Estimated by a model fitted to DFT

When Pca21 HfO2(100) on Ia-3 Lu2O3(100) is calculated with estimated r²SCAN+rVV10, the work of separation is 2.3 J/m². When the cubic RbF(100)/orthorhombic Sr$_2$Ta$_2$O$_7$(010) interface is calculated with estimated r²SCAN+rVV10, the work of separation is 0.6 J/m². When the CsCl-type HoHg(100)/orthorhombic InS(100) interface is calculated with estimated r²SCAN+rVV10 (remark: this method failed a lab check: work of separation), the work of separation is 2.6 J/m². We ran estimated r²SCAN+rVV10 on the AlB2-type ThNi$_2$(10$\bar{1}$0)/orthorhombic BaZnOS(010) interface (remark: this method failed a lab check: work of separation) and found that its work of separation is 1.3 J/m². When F-43m SiC(100) on P63/mmc SrAgP(10-14) is calculated with estimated r²SCAN+rVV10, the work of separation is 2.9 J/m². When the cubic CuI(100)/cubic PbS(100) interface is calculated with estimated r²SCAN+rVV10, the work of separation is 0.5 J/m². We ran estimated r²SCAN+rVV10 on the tetragonal WSi$_2$(001)/hexagonal Zr(10$\bar{1}$1) interface and found that its work of separation is 4.2 J/m². We ran estimated r²SCAN+rVV10 on the orthorhombic AuSn$_4$(110)/hexagonal CdSe(10$\bar{1}$0) interface (remark: this method failed a lab check: work of separation) and found that its work of separation is 0.6 J/m². We ran estimated r²SCAN+rVV10 on Im-3m Fe(110) on P6/mmm YB2(10-11) and found that its work of separation is 3.8 J/m². We ran estimated r²SCAN+rVV10 on the TiSi$_2$(001) [Fddd]/rhombohedral KTbS$_2$(0001) interface (remark: this method failed a lab check: work of separation) and found that its work of separation is 0.3 J/m². When the tetragonal TaAs(103)/β-Mo$_2$N(101) interface is calculated with estimated r²SCAN+rVV10, the work of separation is 3.5 J/m². We ran estimated r²SCAN+rVV10 on the tetragonal TaO$_2$(110)/B20 PdGa(100) interface and found that its work of separation is 1.2 J/m². We ran estimated r²SCAN+rVV10 on TiAl(101) on Si-ended W5Si3(110) (W5Si3 structure) (remark: this method has passed no lab check, and failed one on pairs that react) and found that its work of separation is 3.3 J/m². We ran estimated r²SCAN+rVV10 on Pm-3m LuMg(100) on F-43m BN(100) (remark: this method failed a lab check: work of separation) and found that its work of separation is 5.2 J/m². When Pm-3m SrHg(111) on P63/mmc Sc2O2S(0001) is calculated with estimated r²SCAN+rVV10 (remark: this method failed a lab check: work of separation), the work of separation is 0.7 J/m². We ran estimated r²SCAN+rVV10 on the 1T'-MoTe$_2$(001)/cubic NbC(100) interface and found that its work of separation is 0.8 J/m². We ran estimated r²SCAN+rVV10 on the cubic Cu$_3$Au(111)/tetragonal Hf$_3$Te$_2$(001) interface and found that its work of separation is 0.7 J/m². When P4/mmm FePt(101) on P63/mmc ScTe(10-10) is calculated with estimated r²SCAN+rVV10, the work of separation is 1.5 J/m². We ran estimated r²SCAN+rVV10 on P63/mmc Ru(0001) on Fm-3m Ac(111) and found that its work of separation is 3.3 J/m². We ran estimated r²SCAN+rVV10 on Fm-3m Pb(111) on Cmcm Y3Ge4(001) and found that its work of separation is 1.3 J/m². We ran estimated r²SCAN+rVV10 on the fcc Au(110)/orthorhombic YSi(010) interface and found that its work of separation is 3.1 J/m². We ran estimated r²SCAN+rVV10 on P63/mmc Nb4AlC3(0001) on Pnma SrNbO3(010) and found that its work of separation is 2.6 J/m². We ran estimated r²SCAN+rVV10 on CuAu(101) on GeO2(101) (rutile structure) (remark: this method failed a lab check: a work of adhesion's change between two substrates) and found that its work of separation is 1 J/m². When the orthorhombic Ag$_3$Sn(100)/perovskite SrBiO$_3$(011) interface is calculated with estimated r²SCAN+rVV10 (remark: this method failed a lab check: work of separation), the work of separation is 0.9 J/m².